Estimates for ideal, clean interfaces

[ML-r2SCAN+rVV10] trigonal ZrTe2(0001)/cubic SrF2(111) interface (remark: this method failed a lab check: work of separation): work of separation (WoS) = 0.27 J/m^2
[ML-r2SCAN+rVV10] I4/m Nb5Te4(110) on Pm-3n Nb3Sn(100): work of separation (WoS) = 1.79 J/m^2
[ML-r2SCAN+rVV10] C15 ZrW2(110)/CsCl-type YbIn(100) interface: work of separation (WoS) = 3.5 J/m^2
[ML-r2SCAN+rVV10] Fd-3m LiGa(110) on Fm-3m CaF2(110) (remark: this method failed a lab check: work of separation): work of separation (WoS) = 0.77 J/m^2
[ML-r2SCAN+rVV10] Fm-3m Co2FeSi(110) on Im-3m W(111): work of separation (WoS) = 5.22 J/m^2
[ML-r2SCAN+rVV10] P42/mnm Ti2N(111) on P-6m2 InSe(0001) (remark: this method failed a lab check: work of separation): work of separation (WoS) = 2.13 J/m^2
[ML-r2SCAN+rVV10] tetragonal Fe2B(101)/β-YSF(0001) interface (remark: this method failed a lab check: work of separation): work of separation (WoS) = 0.74 J/m^2
[ML-r2SCAN+rVV10] bcc Nb(111)/orthorhombic Sr2Si(010) interface (remark: this method failed a lab check: work of separation): work of separation (WoS) = 2.29 J/m^2
[ML-r2SCAN+rVV10] P42/mnm V8N(100) on F-43m BeTe(100) (remark: this method failed a lab check: work of separation): work of separation (WoS) = 2.62 J/m^2
[ML-r2SCAN+rVV10] I4/mmm NbGa3(001) on P-3m1 AgScSe2(10-10) (remark: this method failed a lab check: work of separation): work of separation (WoS) = 1.62 J/m^2
[ML-r2SCAN+rVV10] cubic ScS(100)/tetragonal TaAs(103) interface: work of separation (WoS) = 1.35 J/m^2
[ML-r2SCAN+rVV10] hexagonal HfB2(10-11)/tetragonal AgGaSe2(101) interface (remark: this method failed a lab check: work of separation): work of separation (WoS) = 1.58 J/m^2
[ML-r2SCAN+rVV10] Imm2 Cu2SnTe3(010) on P-31m Ta2N(10-10): work of separation (WoS) = 1.98 J/m^2
[ML-r2SCAN+rVV10] rhombohedral AgInO2(01-12)/tetragonal Ca4Sb2O(001) interface: work of separation (WoS) = 1.07 J/m^2
[ML-r2SCAN+rVV10] Pmn21 Cu3PSe4(010) on P63mc ZnS(10-10) [4H polytype]: work of separation (WoS) = 0.55 J/m^2
[ML-r2SCAN+rVV10] hexagonal YCu5(0001)/trigonal TiS2(0001) interface (remark: this method failed a lab check: work of separation): work of separation (WoS) = 2.09 J/m^2
[ML-r2SCAN+rVV10] antifluorite Na2Te(110)/cubic RbI(100) interface: work of separation (WoS) = 0.22 J/m^2
[ML-r2SCAN+rVV10] Pm-3m CoGa(110) on P-3m1 TiSe2(0001): work of separation (WoS) = 0.73 J/m^2
[ML-r2SCAN+rVV10] cubic MgAg(100)/AuCu3-type TmIn3(100) interface: work of separation (WoS) = 2.08 J/m^2
[ML-r2SCAN+rVV10] P2/c ZnWO4(010) on Fmmm Cs2P3(001): work of separation (WoS) = 0.36 J/m^2
[ML-r2SCAN+rVV10] I4/mcm Ta2Si(211) on P63/mmc MoSe2(0001) (remark: this method failed a lab check: work of separation): work of separation (WoS) = 0.91 J/m^2
[ML-r2SCAN+rVV10] hexagonal Pm(0001)/rhombohedral BaTiF6(11-20) interface (remark: this method failed a lab check: work of separation): work of separation (WoS) = 1.61 J/m^2
[ML-r2SCAN+rVV10] CrB-type YSi(111) with a Ni(001) overlayer (remark: this method has passed no lab check, and failed one on pairs that react): interfacial cleavage energy = 3.55 J/m^2
[ML-r2SCAN+rVV10] cubic ZrRu(100)/monoclinic VS4(010) interface (remark: this method failed a lab check: work of separation): work of separation (WoS) = 4.38 J/m^2